Values estimated by a neural network (not calculations)

Q: What does ML-r²SCAN shifted to the HSE06 gap give for Li4NbO4F (Cc)?
A: The direct absorption at 589 nm is 0 per μm.

Task: estimate the ML-r²SCAN+rVV10 shifted to the HSE06 gap result for Li₂CaCdBr₆ (R3).
Answer: direct absorption at 589 nm 0 per μm

Q: What does ML-r²SCAN shifted to the HSE06 gap give for Sc₂S₃ (R3̄c)?
A: The direct absorption at 589 nm is 0 per μm.

Q: What does ML-r²SCAN+rVV10 shifted to the HSE06 gap give for ScBiSe₃ (P2₁/c)?
A: The direct absorption at 589 nm is 4 per μm.

Q: What does ML-r²SCAN shifted to the HSE06 gap give for Cs₂Cu(SeO₃)₂ (C2/m)?
A: The direct absorption at 589 nm is 0 per μm.

Task: estimate the ML-r²SCAN shifted to the HSE06 gap result for Fr2GeB4O9 (C2).
Answer: direct absorption at 589 nm 0 per μm

Task: estimate the ML-r²SCAN+U shifted to the HSE06 gap result for Ir₃O₂Cl₄ (P2₁/c).
Answer: direct absorption at 589 nm 20 per μm

Q: What does ML-r²SCAN shifted to the HSE06 gap give for SrNdBO₄ (Cm)?
A: The direct absorption at 589 nm is 0 per μm.